Machine-learning estimates, not calculations

tetragonal Nb4O5(201)/hexagonal MoSe2(0001) stack | estimated r²SCAN+rVV10 (remark: this method failed a lab check: work of separation) | interfacial work of separation: 0.83 J m⁻²
P6/mmm HfB2(0001) on Fm-3m LaTe(100) | estimated r²SCAN+rVV10 | interfacial work of separation: 2.43 J m⁻²
Pm-3m Pd3Sn(111) on P4/mmm TiAl(110) | estimated r²SCAN+rVV10 | interfacial work of separation: 3.23 J m⁻²
tetragonal CuAl2(101)/cubic LiTl(110) stack | estimated r²SCAN+rVV10 | interfacial work of separation: 1.49 J m⁻²
P21/c MoO2(100) on R-3m KBiS2(11-20) | estimated r²SCAN+rVV10 (remark: this method failed a lab check: work of separation) | interfacial work of separation: 0.65 J m⁻²
cubic NbRh3(111)/cubic Nb(110) stack | estimated r²SCAN+rVV10 | interfacial work of separation: 4.96 J m⁻²
Pm-3m CsBr(110) on Fm-3m GeTe(100) | estimated r²SCAN+rVV10 | interfacial work of separation: 0.25 J m⁻²
cubic HfW2(111)/cubic Ra(110) stack | estimated r²SCAN+rVV10 | interfacial work of separation: 2.03 J m⁻²
Cmcm ZrSi2(010) on P21/m ZrS3(001) | estimated r²SCAN+rVV10 (remark: this method failed a lab check: work of separation) | interfacial work of separation: 2.05 J m⁻²
Fm-3m InTe(111) on Fm-3m KF(100) | estimated r²SCAN+rVV10 (remark: this method failed a lab check: work of separation) | interfacial work of separation: 0.22 J m⁻²
cubic SrHg(100)/hexagonal HfB2(0001) stack | estimated r²SCAN+rVV10 | interfacial work of separation: 2.9 J m⁻²
cubic YNi2(100)/orthorhombic CaNb2O6(010) stack | estimated r²SCAN+rVV10 (remark: this method failed a lab check: work of separation) | interfacial work of separation: 1.97 J m⁻²